Machine-learning estimates, not calculations

When calcium replacing a silicon atom next to germanium in place of one silicon atom in α-quartz SiO2 (P3221) is calculated with ML-HSE06, the binding energy evaluated at mid-gap is 0.04 eV. We ran ML-predicted HSE06 on lithium at a boron site paired with zinc at a boron site in zinc-blende BAs and found that its pair binding energy at total charge -3 is -0.93 eV. We ran estimated HSE06 on a Cd_Hf substitution paired with La replacing a Hf atom in Hf0.5Zr0.5O2 in hafnia's polar orthorhombic form, with Hf and Zr in alternate (001) planes and found that its binding energy of the -1 complex is 0.65 eV. We ran surrogate HSE06 on Be on the Al sublattice paired with one Ge atom in place of a host Al atom at nearest-neighbour distance in corundum (Al2O3) and found that its complex binding energy for total charge -4 is -0.85 eV. We ran ML-predicted HSE06 on substitutional lutetium on the molybdenum sublattice paired with substitutional silicon on the molybdenum sublattice in bulk 2H-MoS2 and found that its energy released by the reaction Lu_Mo(-1) + Si_Mo(-2) → Lu_Mo–Si_Mo(-3) is -0.52 eV. We ran estimated HSE06 on one B atom in place of a host Si atom directly beside Au occupying one C site in 4H-SiC and found that its binding energy (positive if they attract) (Au_C(+2) + B_Si(0) → Au_C–B_Si(+2)) is 2.29 eV. When a Mn atom at an interstitial site paired with an extra, interstitial Ni atom in Si-I is calculated with estimated HSE06, the binding energy of the neutral pair is 0.34 eV. When one B atom in place of a host Hf atom and the O_i defect side by side in baddeleyite-type HfO2 is calculated with surrogate HSE06, the binding energy of the neutral pair is 1.45 eV. We ran ML-estimated HSE06 on substitutional Zn on the Mg site and Li occupying one Mg site side by side in MgO (Fm-3m) and found that its binding energy, neutral complex from neutral partners is 1.14 eV. When a nearest-neighbor pair of interstitial nitrogen and a nitrogen atom occupying a germanium site in diamond-cubic Ge (Fd-3m) is calculated with ML-predicted HSE06, the binding energy of the complex formed via N_Ge(0) + N_i(0) → N_Ge–N_i(0) is 2.08 eV. We ran estimated HSE06 on Li on Si's site next to Sn on Si's site in β-Si3N4 and found that its binding energy when E_F lies at the conduction band's bottom is -1.83 eV. When a carbon interstitial paired with interstitial nitrogen in alpha-GaN is calculated with estimated HSE06, the binding energy (positive if they attract) (C_i(0) + N_i(+1) → C_i–N_i(+1)) is 2.82 eV. When Zn at an Al site beside As in place of one N atom in wurtzite AlN is calculated with estimated HSE06, the energy gain upon As_N(+1) + Zn_Al(-1) → As_N–Zn_Al(0) is 1.29 eV. We ran ML-HSE06 on a nearest-neighbor pair of Ta substituting for Ga and a Ga_As substitution in zinc-blende GaAs and found that its complex binding energy with E_F at the conduction band's bottom is 0.77 eV. When a single Li atom replacing Zn and B at a site normally held by Zn on neighbouring sites in InGaZnO4 (P2/m) (an ordered alloy) is calculated with estimated HSE06, the binding energy, neutral complex from neutral partners is 2.92 eV. We ran ML-predicted HSE06 on a complex of a vacant Ga site and a Cu atom at an interstitial site in monoclinic Ga2O3 and found that its E_B (neutral) is 6.49 eV. When a single Ga atom replacing C immediately neighbouring substitutional Al on the C site in diamond is calculated with surrogate HSE06, the charge-conserving binding energy for Al_C(-1) + Ga_C(-1) → Al_C–Ga_C(-2) is -3.47 eV. When the Sb_In-Si_In complex in bixbyite In2O3 (Ia-3) is calculated with ML-HSE06, the neutral-state association energy is -0.23 eV. We ran estimated HSE06 on Sb on Ge's site next to Zn on Ge's site in alpha-quartz GeO2 and found that its binding energy (positive if they attract) (Fermi level at the conduction band's bottom) is 0.8 eV.